A fitted model's guesses for materials that may not exist:

| Compound | Symmetry | System | Method | Remark | Result |
|---|---|---|---|---|---|
| GaRh2NiMg2 | No. 63 | neutral Mg vacancy, Mg-rich limit | ML-r2SCAN | - | formation enthalpy 2.59 eV |
| AgBaLiGeS4 | No. 82 | - | ML-r2SCAN | - | electron band mass 0.44 m₀ |
| TaK4P3Se8F8 | No. 13 | - | ML-r2SCANh | - | optical dielectric constant 3.28 |
| TiLiAuZn | F-43m | - | ML-r2SCAN | - | enthalpy of formation -0.39 eV per atom |
| Nd3Po3Bi3Br4 | R3m | - | ML-r2SCAN+rVV10 | - | plasma energy ħω_p 1.03 eV |
| ordered Mg0.5Hg0.5Te0.25Se0.75 | No. 25 | - | ML-r2SCAN+rVV10 | - | enthalpy of formation -0.77 eV per atom |
| KLiWO4·H2O | Pbca | at 300 K | ML-r2SCAN | - | κ_L (isotopically pure) 0.96 W/(m K) |
| double-layer SnNbS3 | - | - | ML-r2SCAN+rVV10 | this method failed a lab check | work of adhesion 0.363 J/m² |